Predictions of a model fitted to DFT (not simulated directly):

We ran ML-hybrid DFT (HSE06) on Cs4CuNiBi2 [No. 12] and found that its estimated band gap with spin-orbit coupling is 1.06 eV.